Surrogate-model predictions

| formula | space group | system | functional | remark | triple donor level (2+/3+) above E_v [eV] |
|---|---|---|---|---|---|
| α-Al2O3 | R-3c | Se on O's site next to Zr on Al's site | ML-estimated HSE06 | shallow levels aren't counted | 1.03 |